# ML estimates (not calculations)

GaAs0.0625P0.9375/Al0.9375Ga0.0625P on Al0.75Ga0.25P(001) by ML-HSE06+SOC (remark: this method failed a lab check) => conduction band lineup (second layer measured from the first layer) -0.55 eV
In0.75Al0.25As0.375Sb0.625/In0.1875Al0.0625Ga0.75Sb on GaSb(001) by ML-HSE06+SOC (remark: this method failed a lab check) => conduction band lineup (second layer measured from the first layer) 0.23 eV
In0.75Al0.25P/Al0.9375Ga0.0625As on AlP0.8125Sb0.1875(001) by ML-HSE06+SOC (remark: this method failed a lab check) => conduction band lineup (second layer measured from the first layer) -0.10 eV
interface of In0.125Ga0.875Sb with In0.0625Al0.9375As0.3125Sb0.6875 on a (001) InP substrate by ML-HSE06+SOC (remark: this method failed a lab check) => conduction band lineup (second layer measured from the first layer) 0.08 eV
In0.375Al0.4375Ga0.1875As/In0.6875Al0.3125P on InP(001) by ML-HSE06+SOC (remark: this method failed a lab check) => conduction band lineup (second layer measured from the first layer) 0.26 eV
interface of In0.0625Ga0.9375N with In0.25Al0.4375Ga0.3125N on a (0001) GaN substrate by ML-HSE06+SOC (remark: this method failed a lab check) => conduction band lineup (second layer measured from the first layer) -0.04 eV
In0.1875Al0.0625Ga0.75As/GaAs on GaAs0.75Sb0.25(001) by ML-HSE06+SOC (remark: this method failed a lab check) => conduction band lineup (second layer measured from the first layer) 0.09 eV
interface of MgS0.375Se0.625 with CdS0.9375Te0.0625 on a (001) AlAs0.8125P0.1875 substrate by ML-HSE06+SOC (remark: this method failed a lab check) => conduction band lineup (second layer measured from the first layer) -1.28 eV
interface of In0.8125Ga0.1875As0.875Sb0.125 with indium phosphide on a (001) ZnTe substrate by ML-HSE06+SOC (remark: this method failed a lab check) => conduction band lineup (second layer measured from the first layer) 0.45 eV
interface of In0.1875Al0.8125N with Al0.375Ga0.625N on a (0001) GaN substrate by ML-HSE06+SOC (remark: this method failed a lab check) => conduction band lineup (second layer measured from the first layer) 0.11 eV
interface of In0.3125Al0.6875As0.5625P0.4375 with Al0.8125Ga0.1875As on a (110) GaAs substrate by ML-HSE06+SOC (remark: this method failed a lab check) => conduction band lineup (second layer measured from the first layer) 0.10 eV
Al0.125Ga0.875As0.8125P0.1875/Al0.625Ga0.375As on GaAs(110) by ML-HSE06+SOC (remark: this method failed a lab check) => conduction band lineup (second layer measured from the first layer) 0.15 eV